Approximate values from a learned model for real and hypothetical materials

Task: estimate the ML-r²SCAN result for BaHfZrBeP4 (#5).
Answer: daylight through a 10 nm film 36.8 %